Machine-learning estimates for possibly hypothetical materials (not first-principles results):

We ran ML-r2SCANh on KBiNb4O4F16 [C2] and found that its static dielectric constant is 13.8.